Output of a DFT surrogate for known or invented materials (not calculations):

LiBeAs (P4/nmm, no. 129) by ML-r2SCAN => bulk modulus B0 56 GPa
Co5Pd4 (P42/mcm) by ML-r2SCAN => ωp 5.96 eV
CdCr2Ni9 (116) surface (I4/mmm, no. 139) by ML-r2SCAN => work function 4.71 eV
monolayer ZrS3 on Tl(10-10) by ML-r2SCAN+rVV10 => unrelaxed separation energy per unit area 0.43 J m⁻²
Ti2Nb3Ga2Mo2C5 (I-4m2, no. 119) by ML-r2SCAN => ωp 3.19 eV
bismuth tantalate (BiTaO4) (I41/a, no. 88) by ML-r2SCAN => optical dielectric constant 5.46
Rb5HCl4 (010) surface (Immm, no. 71), from the bulk band edges by ML-r2SCAN+rVV10 => IP 4.28 eV
ThTe2Br2 homobilayer by ML-r2SCAN+rVV10 (remark: this method failed a lab check) => reversible work of separation per unit interface area 0.229 J m⁻²